According to ML-r²SCAN, rhombohedral BaYSc<sub>17</sub> (space group No. 160) has a lowest Drude plasma frequency of 0.90 eV.
At the ML-r²SCAN level, Rh5Ga2P (space group Pbam) shows a lowest Drude plasma frequency of 2.21 eV.
According to ML-r²SCAN, monoclinic Cr<sub>2</sub>TiTe<sub>4</sub> (space group No. 8) has a lowest Drude plasma frequency of 0.91 eV.
According to ML-r²SCAN, HfMgCu (space group Cmcm) has a lowest Drude plasma frequency of 3.34 eV.
According to ML-r2SCAN+rVV10, monoclinic Hf<sub>3</sub>Ga<sub>2</sub>Te<sub>4</sub> (space group No. 15) has a lowest Drude plasma frequency of 1.35 eV.
According to ML-r²SCAN, rhombohedral PdNi<sub>2</sub>Te<sub>2</sub> (space group No. 166) has a lowest Drude plasma frequency of 3.92 eV.
According to ML-r2SCAN+rVV10, Al6Cd2CuTe12 (space group P2/c) has a lowest Drude plasma frequency of 0.42 eV.
At the ML-r²SCAN level, Ba6IrAg2Au (space group P21/c) shows a lowest Drude plasma frequency of 1.40 eV.
At the ML-r²SCAN level, trigonal Co<sub>2</sub>Cu (space group No. 164) shows a lowest Drude plasma frequency of 6.81 eV.
At the ML-r²SCAN level, HoZnSb (space group P63mc) shows a lowest Drude plasma frequency of 1.18 eV.
At the ML-r2SCAN+rVV10 level, Sr6S5 (space group C2/m) shows a lowest Drude plasma frequency of 1.43 eV.
At the ML-r²SCAN level, rhombohedral AlFe<sub>4</sub>HgRh<sub>4</sub> (space group No. 166) shows a lowest Drude plasma frequency of 3.75 eV.
According to ML-r²SCAN, hexagonal SrCuZnAl<sub>3</sub> (space group No. 187) has a lowest Drude plasma frequency of 4.77 eV.
According to ML-r²SCAN, hexagonal Sr<sub>3</sub>Ca<sub>9</sub>Ge<sub>8</sub> (space group No. 174) has a lowest Drude plasma frequency of 0.71 eV.
At the ML-r²SCAN level, tetragonal Ba<sub>4</sub>Pd<sub>9</sub>Mg<sub>24</sub> (space group No. 87) shows a lowest Drude plasma frequency of 2.82 eV.
At the ML-r²SCAN level, monoclinic Ca<sub>5</sub>RhNi (space group No. 11) shows a lowest Drude plasma frequency of 2.12 eV.
At the ML-r2SCAN+rVV10 level, hexagonal TePdBi<sub>4</sub> (space group No. 186) shows a lowest Drude plasma frequency of 2.60 eV.
According to ML-r²SCAN, monoclinic Fe<sub>2</sub>Rh (space group No. 12) has a lowest Drude plasma frequency of 5.18 eV.
According to ML-r²SCAN, Ba2Tl6Bi15Rh18 (space group P-3m1) has a lowest Drude plasma frequency of 1.48 eV.
According to ML-r²SCAN, Na2Pt2Ge (space group P-3m1) has a lowest Drude plasma frequency of 2.94 eV.
According to ML-r²SCAN, Y4AlSe2S (space group P2/m) has a lowest Drude plasma frequency of 3.18 eV.
According to ML-r²SCAN, orthorhombic SrBaZn<sub>2</sub> (space group No. 62) has a lowest Drude plasma frequency of 1.79 eV.
At the ML-r²SCAN level, tetragonal BaLa<sub>2</sub>MgFe (space group No. 123) shows a lowest Drude plasma frequency of 2.06 eV.
According to ML-r²SCAN, monoclinic Ce<sub>2</sub>Ta<sub>6</sub>Ge<sub>18</sub>Pt<sub>3</sub>Rh<sub>4</sub> (space group No. 10) has a lowest Drude plasma frequency of 1.22 eV.